Machine-learning estimates, not calculations

Task: estimate the estimated r²SCAN+rVV10 result for a BaS (100)/LiBr (100) junction.
Answer: work of interfacial separation 0.3 J/m2

Q: What does estimated r²SCAN+rVV10 give for a Ni2Ge (101)/Er (0001) junction?
A: The work of interfacial separation is 3.6 J/m2.

Q: What does estimated r²SCAN+rVV10 give for CoAl(110) on WO2(111) (tugarinovite structure) (remark: this method has passed no lab check, and failed one on pairs that react)?
A: The work of separation (WoS) is 2.1 J/m2.

Q: What does estimated r²SCAN+rVV10 give for a Ba2Nb5O9 (001)/InF3 (11-20) junction (remark: this method failed a lab check: work of separation)?
A: The work of interfacial separation is 1.6 J/m2.

Q: What does estimated r²SCAN+rVV10 give for I41/amd Mo2N(001) on I41/amd WB(112)?
A: The work of interfacial separation is 4.5 J/m2.

Task: estimate the estimated r²SCAN+rVV10 result for a Pd (110)/CuAlTe2 (110) junction (remark: this method failed a lab check: work of separation).
Answer: work of interfacial separation 2.4 J/m2

Task: estimate the estimated r²SCAN+rVV10 result for a MnPt (110)/W5Si3 (100) junction.
Answer: work of interfacial separation 3 J/m2

Task: estimate the estimated r²SCAN+rVV10 result for a MgSiAs2 (101)/AgInS2 (101) junction.
Answer: work of interfacial separation 1.1 J/m2

Task: estimate the estimated r²SCAN+rVV10 result for a tetragonal PbTiO3 (100)/BeTe (100) junction.
Answer: work of interfacial separation 2 J/m2

Task: estimate the estimated r²SCAN+rVV10 result for a CuInTe2 (110)/KHgF3 (110) junction.
Answer: work of interfacial separation 1 J/m2

Q: What does estimated r²SCAN+rVV10 give for a hexagonal Co (10-10)/Al (100) junction?
A: The work of interfacial separation is 3.7 J/m2.

Task: estimate the estimated r²SCAN+rVV10 result for P63mc Ru7B3(11-20) on Cmcm Pd3S(001).
Answer: work of interfacial separation 3.7 J/m2

Task: estimate the estimated r²SCAN+rVV10 result for a Sr (10-10)/K2SO4 (001) junction (remark: this method failed a lab check: work of separation).
Answer: work of interfacial separation 0.5 J/m2

Q: What does estimated r²SCAN+rVV10 give for a SrMg2Bi2 (0001)/Fe2O3 (01-12) junction?
A: The work of interfacial separation is 1.2 J/m2.

Task: estimate the estimated r²SCAN+rVV10 result for P6/mmm TiB2(0001) on I-4 InPS4(100) (remark: this method failed a lab check: work of separation).
Answer: work of interfacial separation 3.7 J/m2

Q: What does estimated r²SCAN+rVV10 give for a SmRh (110)/V2AlC (0001) junction?
A: The work of interfacial separation is 3.7 J/m2.